According to ML-r2SCAN with hybrid band edges, amorphous Mg0.8Si0.2O1.2 on monolayer MoS2 (remark: a learned potential made the glass; this method failed a lab check) has an electron barrier of 3.2 eV.

According to ML-r2SCAN+rVV10, amorphous K17Ge12Se71 (remark: a learned potential made the glass) has a density of 4.2 g/cm³.

At the ML model of a dielectric-dependent hybrid + SOC level, the β-Al₀.₇₅In₀.₅Ga₀.₇₅O₃–β-Ga₂O₃ heterointerface (substrate: β-Al₀.₇₅Ga₁.₂₅O₃(−201)) (remark: this method failed a lab check) shows a hole barrier from the first layer into the second of 0.4 eV.

According to ML-r²SCAN, the (116) tetragonal Sc₄Ge₂O surface (I4/mmm) has a work function of 3.3 eV.

At the ML-r²SCAN level, rhombohedral Fe₃O₃N (R3m) (temperature: 300) shows a mean lattice thermal conductivity with one isotope of each element at 300 K by the Boltzmann equation in r2SCAN of 10 W/(m K).

According to ML-r2SCAN+rVV10 with HSE06 band edges, Ta₃N₅(110) with a Ba₂OTe(001) overlayer has a valence offset (film less substrate) of 0.6 eV.

At the ML model of a dielectric-dependent hybrid + SOC level, the KTaₓNb₁₋ₓO₃ (x = 0.25)–LaₓBi₁₋ₓScO₃ (x = 0.5) heterointerface (substrate: SrTiO₃(001)) (remark: this method failed a lab check) shows an electron barrier from the first layer into the second of 1.7 eV.

According to ML-RPBE, the (0001) surface of TmLiGe (P-62m) has an adsorption energy of H by RPBE of -0.7 eV.